# Values estimated by a neural network for known or invented materials (not calculations)

ML-r2SCAN+rVV10 gives Co(0001) on a lithium niobate-structured LiTaO3(10−10) substrate (remark: this method failed a lab check) a work of separation of 1.23 J/m².
ML-r2SCAN+rVV10 gives Ga(010) on a Ta-ended CuAl2-structured Ta2B(001) substrate (remark: this method failed a lab check) a work of separation of 3.56 J/m².
ML-r2SCAN+rVV10 predicts that NiAl(110) on WO3(−101) (monoclinic tungsten trioxide structure) (remark: this method failed a lab check) has a work of separation of 0.80 J/m².
ML-r2SCAN+rVV10 gives Cd(0001) on a Ti-ended aluminium diboride-structured TiB2(0001) substrate (remark: this method failed a lab check) a work of separation of 3.02 J/m².
ML-r2SCAN+rVV10 gives Rh(001) on a Ta-ended TaN(10−11) (tungsten carbide type) substrate (remark: this method failed a lab check) a work of separation of 5.63 J/m².
ML-r2SCAN+rVV10 gives In(101) on a MnP-structured NiSi(210) substrate (remark: this method failed a lab check) a work of separation of 1.82 J/m².
ML-r2SCAN+rVV10 predicts that Re(0001) on an orthorhombic perovskite-structured YAlO3(001) substrate (remark: this method failed a lab check) has a work of separation of 1.70 J/m².
ML-r2SCAN+rVV10 predicts that Ca(111) on a scheelite-structured LiYF4(112) substrate (remark: this method failed a lab check) has a work of separation of 0.62 J/m².
ML-r2SCAN+rVV10 gives Fe(110) on a wolframite-structured InTaO4(010) substrate (remark: this method failed a lab check) a work of separation of 1.98 J/m².
ML-r2SCAN+rVV10 predicts that In(101) on a FeB-structured TiSi(110) substrate (remark: this method failed a lab check) has a work of separation of 1.53 J/m².
ML-r2SCAN+rVV10 gives Ir(111) on a rock salt-structured NbN(001) substrate (remark: this method failed a lab check) a work of separation of 3.60 J/m².
ML-r2SCAN+rVV10 gives Co(0001) on a spinel-structured MgAl2O4(001) substrate (remark: this method failed a lab check) a work of separation of 0.89 J/m².